Estimates, from a fitted model

Columns: ML-estimated Debye θ [K]; ML-estimated tensile modulus [GPa]
CaLa2Ta2P6 = 299 123
NbSb = 341 178
Li3Sb7 = 211 41.2
Fe<sub>2</sub>CS = 440 168
SrYb<sub>3</sub>Cu<sub>2</sub>P<sub>5</sub> = 294 106
VSiS<sub>3</sub> = 340 71
SrVSe<sub>3</sub> = 204 48.9
Ta<sub>0.8</sub>V<sub>0.2</sub> = 254 169
TbMn4P12 = 644 251
EuSi<sub>2</sub>Pt<sub>5</sub> = 236 166
Ba<sub>2</sub>MgPtO<sub>6</sub> = 366 148
SnC<sub>4</sub>Se<sub>4</sub>S = 143 14.8
V<sub>0.5</sub>Cr<sub>0.5</sub> = 463 179
La<sub>2</sub>Ni<sub>3</sub>B = 235 80
CaSiCoO<sub>4</sub> = 548 135
YbGaPt<sub>2</sub> = 201 123
Sr2Nb3(AsO)2 = 304 157
BaCu<sub>2</sub>P<sub>2</sub> = 307 95
Hf<sub>0.96</sub>Mg<sub>0.04</sub> = 243 136
Yb<sub>0.89</sub>Sr<sub>0.11</sub>Pb<sub>3</sub> = 133 51
EuOs4P12 = 466 246
YbB2Rh2 = 316 166
Sr<sub>3</sub>Ag<sub>4</sub>P<sub>2</sub> = 246 79
CuIr<sub>2</sub>Te<sub>3.91</sub>O<sub>0.09</sub> = 156 64